Properties predicted by machine learning for real and hypothetical materials (not calculations).

SrNi2N2O8 (I41cd) was studied in ML-r2SCAN+U and HSE06, where its maximum longitudinal piezoelectric strain coefficient equals 5.7 pC/N.